Machine-learning estimates, not calculations

| Compound | Case | Method | Remark | Result |
|---|---|---|---|---|
| ferroelectric orthorhombic HfO2 | complex of vanadium in an interstitial position and yttrium replacing hafnium | ML-predicted DFT-HSE06 | - | binding energy (positive if they attract) (Y_Hf(-1) + vanadium_i(+2) → Y_Hf–vanadium_i(+1)) 0.56 eV |
| 4H-SiC | H_i-S_Si complex | surrogate DFT-HSE06 | shallow levels aren't counted | transition level above valence band (0/-1) 2.7 eV |